Estimates for ideal, clean interfaces

At the estimated r2SCAN+rVV10 level, a TcP3 (100) (Pnma)/PbBrF (001) (P4/nmm) junction shows a work of separation W_sep of 0.26 J/m².